Surrogate-model predictions

Formula  Method  Remark  Work of separation [J m-2]
I-4 Zr3Te(100) on R-3m NaHoS2(10-14)  surrogate r2SCAN+rVV10  this method failed a lab check: work of separation  1.25
cubic HfRu (110)/orthorhombic LaRh (111) interface  surrogate r2SCAN+rVV10  -  3.29
orthorhombic Rb2S3 (010)/cubic BaO (100) interface  surrogate r2SCAN+rVV10  -  0.38
1:2 ordered perovskite Ba3MgNb2O9 (0001)/palmierite-type Sr3V2O8 (0001) interface  surrogate r2SCAN+rVV10  -  1.99
rhombohedral Ni3Se2 (10-11)/rock-salt TbAs (100) interface  surrogate r2SCAN+rVV10  -  1.4
tetragonal Nb4O5 (101)/fcc Ag (100) interface  surrogate r2SCAN+rVV10  -  1.37
Cd (0001) bonded to HfSi (111)  surrogate r2SCAN+rVV10  this method has passed no lab check, and failed one on pairs that react  1.62
tetragonal Sn (110)/hexagonal Zr3Al3C5 (0001) interface  surrogate r2SCAN+rVV10  -  1.84
R-3c Ti2O3(0001) on Fm-3m Ag(111)  surrogate r2SCAN+rVV10  -  1.83
cubic V3Sn (100)/orthorhombic Mo2C (111) interface  surrogate r2SCAN+rVV10  -  4.58
fcc Th (111)/cubic TaN (100) interface  surrogate r2SCAN+rVV10  -  2.57
hexagonal Re (0001)/rhombohedral GaF3 (10-14) interface  surrogate r2SCAN+rVV10  this method failed a lab check: work of separation  1.33
I4/mmm Ca2ZnN2(001) on Pa-3 FeS2(100)  surrogate r2SCAN+rVV10  -  0.84
La (111) bonded to VSi2 (0001)  surrogate r2SCAN+rVV10  this method has passed no lab check, and failed one on pairs that react  2.77
orthorhombic BiF3 (100)/trigonal ZrS2 (0001) interface  surrogate r2SCAN+rVV10  -  0.29
tetragonal Pt3Ge (112)/hexagonal Zr5Si3 (10-10) interface  surrogate r2SCAN+rVV10  -  4.78